Estimated by a model fitted to DFT

crystal; theory; remark; result
Fddd Ag2SeO4(001) covered by Pm-3m PrB6(111); surrogate r2SCAN+rVV10; this method failed a lab check: work of separation; interface separation energy 2.48 J m-2
P-3m1 PtTe2(0001) on I4/mcm AgAuF4(112); surrogate r2SCAN+rVV10; this method failed a lab check: work of separation; interface separation energy 0.49 J m-2
Pm-3m Ti3AlN(110) covered by Im-3m Ta(110); surrogate r2SCAN+rVV10; -; interface separation energy 4.43 J m-2
Fm-3m Cu(111) on P4/mcc TaTe4(110); surrogate r2SCAN+rVV10; -; interface separation energy 1.1 J m-2
P-4m2 AlInAs2(112) [zincblende (110)] covered by Pm-3m SrTl(100); surrogate r2SCAN+rVV10; this method failed a lab check: work of separation; interface separation energy 1.33 J m-2
I-4 Cu2ZnSnSe4(100) covered by P63/mmc Mg(0001); surrogate r2SCAN+rVV10; this method failed a lab check: work of separation; interface separation energy 1.26 J m-2
P-3m1 Sc2C(01-11) covered by I4/mmm HfH2(101); surrogate r2SCAN+rVV10; -; interface separation energy 1.95 J m-2
Pbca HfO2(010) covered by P4/nmm ZrS(001); surrogate r2SCAN+rVV10; this method failed a lab check: work of separation; interface separation energy 1.85 J m-2
P4/nmm ThOTe(001) covered by Pm-3m Ca3BiN(110); surrogate r2SCAN+rVV10; -; interface separation energy 0.6 J m-2
P213 ZrOS(110) covered by P213 RuSi(110); surrogate r2SCAN+rVV10; -; interface separation energy 1.42 J m-2
Pm-3m Ti3AlN(100) covered by Fm-3m HoTe(100); surrogate r2SCAN+rVV10; -; interface separation energy 2.1 J m-2
F-43m ZnS(110) on P-3m1 BaMg2As2(0001); surrogate r2SCAN+rVV10; -; interface separation energy 0.8 J m-2
I-42d MgGeAs2(110) covered by P63/mmc PtSn(10-10); surrogate r2SCAN+rVV10; this method failed a lab check: work of separation; interface separation energy 1.47 J m-2
Cmcm HfGe2(021) covered by P4/nmm TaMoN(001); surrogate r2SCAN+rVV10; -; interface separation energy 1.4 J m-2
R-3m MoB2(10-14) covered by Cmmm BiTi8O7(010); surrogate r2SCAN+rVV10; -; interface separation energy 2.77 J m-2
Pm-3m Ni3Si(110) covered by Imm2 Cu2SnTe3(010); surrogate r2SCAN+rVV10; -; interface separation energy 2.4 J m-2
Fm-3m KI(100) covered by Pnma HfSi(210); surrogate r2SCAN+rVV10; this method failed a lab check: work of separation; interface separation energy 0.54 J m-2
Fm-3m ThSe(100) covered by Fm-3m Pt(111); surrogate r2SCAN+rVV10; -; interface separation energy 3.83 J m-2
R-3m Sb2Te3(0001) covered by Cmcm HfGe2(010); surrogate r2SCAN+rVV10; this method failed a lab check: work of separation; interface separation energy 1.06 J m-2
Fm-3m La(100) covered by P63/mmc Ho(0001); surrogate r2SCAN+rVV10; -; interface separation energy 1.97 J m-2
P6/mmm LaZn5(0001) covered by Pm-3m ScPt3(111); surrogate r2SCAN+rVV10; -; interface separation energy 3.58 J m-2
Cmcm ScGe(010) covered by Pm-3m LaPb3(110); surrogate r2SCAN+rVV10; -; interface separation energy 1.28 J m-2
I-42d CuGaS2(110) covered by P63/mmc Co(10-10); surrogate r2SCAN+rVV10; this method failed a lab check: work of separation; interface separation energy 1.86 J m-2
Pm-3m ScPd3(110) covered by Pmmn Cu3Al(001); surrogate r2SCAN+rVV10; -; interface separation energy 3.34 J m-2
Pm-3n W(100) covered by I4/mcm Ta2B(001); surrogate r2SCAN+rVV10; -; interface separation energy 6.24 J m-2
film of Pb(111) on SrF2(110); surrogate r2SCAN+rVV10; this method failed a lab check: a work of adhesion's change between two substrates; work of interfacial separation per unit area 0.33 J m-2
R-3 MgPdF6(0001) covered by Fddd TiSi2(010); surrogate r2SCAN+rVV10; this method failed a lab check: work of separation; interface separation energy 4.07 J m-2
R-3m NaInSe2(11-20) covered by C2/m TaAs2(20-1); surrogate r2SCAN+rVV10; this method failed a lab check: work of separation; interface separation energy 0.8 J m-2
F-43m InSb(111)A covered by P4/mmm CoPt(101); surrogate r2SCAN+rVV10; this method failed a lab check: work of separation; interface separation energy 2.18 J m-2
Fm-3m LuS(100) covered by Ibam Ti6Ge5(010); surrogate r2SCAN+rVV10; -; interface separation energy 1.87 J m-2
P2/c ScTaO4(010) on R-3c NdAlO3(0001); surrogate r2SCAN+rVV10; -; interface separation energy 1.86 J m-2
Pnma YF3(010) on R-3m RbSmO2(10-14); surrogate r2SCAN+rVV10; -; interface separation energy 0.68 J m-2